formula & method & remark & electron barrier [eV] \\
\hline
NiZn on top of AlGaAs$_2$(110) & ML-r²SCAN with HSE06 band edges & this method failed a lab check & 0.84 \\